Li4BaMgSi2O8 (C2/m) by ML-r²SCAN => max. phonon frequency 1028 cm-1
CaTa$_2$Si$_2$C (P4/mmm) by ML-r²SCAN => root-mean-square Fermi velocity 5.04 ×10⁵ m/s